Surrogate-model predictions

Crystal, Method, Remark, Work of separation [J/m²]
Nb3Au(100) on Ru4Si3(001), ML-estimated r2SCAN+rVV10, -, 4.6
Gd2BiO2(101) on Ru7B3(10-10), ML-estimated r2SCAN+rVV10, -, 2.4
TiB2(10-12) on monoclinic Ga2O3(100), ML-estimated r2SCAN+rVV10, this method failed a lab check: work of separation, 1.8
BAs(100) on RbCl(100), ML-estimated r2SCAN+rVV10, -, 0.4
TbHg(100) on CaO2(001), ML-estimated r2SCAN+rVV10, this method failed a lab check: work of separation, 6.7
B-terminated MoB2(0001)/Fe(110) interface, ML-estimated r2SCAN+rVV10, "this method has passed no lab check, and failed one on pairs that react", 4.8
Cmcm ScGe(001) on P63/mmc Tm(10-10), ML-estimated r2SCAN+rVV10, -, 2.3
fcc Co(110) on Ti3Ge(110), ML-estimated r2SCAN+rVV10, -, 4.2
V2C(111) on PtCoO2(01-12), ML-estimated r2SCAN+rVV10, -, 3.8
Fddd RuAl2(001) on R-3m Ba2NF(10-14), ML-estimated r2SCAN+rVV10, -, 1.3
TiC(100) on Mo2N(101), ML-estimated r2SCAN+rVV10, -, 3.8
Fd-3m Bi2Ru2O7(110) on Cc Cu2SiS3(010), ML-estimated r2SCAN+rVV10, this method failed a lab check: work of separation, 1.9